Formula, Method, Remark, Work of interfacial separation per unit area [J/m^2]
film of copper(111) on B-terminated aluminium diboride-structured magnesium diboride (0001), ML-r2SCAN+rVV10, this method failed a lab check, 4.13
film of silver(111) on antifluorite-structured lithium oxide (111), ML-r2SCAN+rVV10, this method failed a lab check, 0.56
film of cobalt aluminide (110) on Mo-terminated rhombohedral MoB2-structured molybdenum diboride (0001), ML-r2SCAN+rVV10, this method failed a lab check, 4.71
film of scandium trialuminide (111) on carbon(0001) (graphite type), ML-r2SCAN+rVV10, this method failed a lab check, 0.37
film of ruthenium(0001) on anti-CdI2-structured tantalum hemicarbide (01−11), ML-r2SCAN+rVV10, this method failed a lab check, 4.83
film of silver(001) on fluorite-structured barium fluoride (111), ML-r2SCAN+rVV10, this method failed a lab check, 0.43
film of CuAu(101) on wurtzite-structured beryllium oxide (11−20), ML-r2SCAN+rVV10, this method failed a lab check, 0.59
film of calcium(111) on bismite-structured bismuth oxide (010), ML-r2SCAN+rVV10, this method failed a lab check, 2.75
film of palladium(001) on CrB-structured vanadium monoboride (111), ML-r2SCAN+rVV10, this method failed a lab check, 4.58
film of cobalt(0001) on olivine-structured beryllium aluminate (101), ML-r2SCAN+rVV10, this method failed a lab check, 1.42
Rh(001) on IrSi(010) (MnP structure), ML-r2SCAN+rVV10, this method failed a lab check, 4.80
film of zinc(0001) on cubic perovskite-structured potassium tantalate (110), ML-r2SCAN+rVV10, this method failed a lab check, 0.53
film of Pt3Sn(111) on fluorite-structured calcium fluoride (110), ML-r2SCAN+rVV10, this method failed a lab check, 0.57
film of cobalt aluminide (110) on fluorite-structured barium fluoride (111), ML-r2SCAN+rVV10, this method failed a lab check, 0.53
film of potassium(110) on rock salt-structured lithium fluoride (110), ML-r2SCAN+rVV10, this method failed a lab check, 0.22
film of platinum(111) on bixbyite-structured scandium oxide (110), ML-r2SCAN+rVV10, this method failed a lab check, 1.40
Ir(111) on Sc2Si2O7(111) (thortveitite structure), ML-r2SCAN+rVV10, this method failed a lab check, 1.01
film of cobalt(0001) on bixbyite-structured yttrium oxide (110), ML-r2SCAN+rVV10, this method failed a lab check, 1.39
film of CuZn(110) on olivine-structured beryllium aluminate (101), ML-r2SCAN+rVV10, this method failed a lab check, 1.05
film of osmium(0001) on orthorhombic perovskite-structured strontium hafnate (001), ML-r2SCAN+rVV10, this method failed a lab check, 1.65
film of beryllium(0001) on X1 oxyorthosilicate-structured lanthanum oxyorthosilicate (100), ML-r2SCAN+rVV10, this method failed a lab check, 0.94
Cu(111) on Sc2O3(110) (bixbyite structure), ML-r2SCAN+rVV10, this method failed a lab check, 1.05
film of CuPd(110) on TiSi-terminated Mn5Si3-structured pentatitanium trisilicide (0001), ML-r2SCAN+rVV10, this method failed a lab check, 3.87
Bi(0001) on RhSi(110) (FeSi structure), ML-r2SCAN+rVV10, this method failed a lab check, 0.92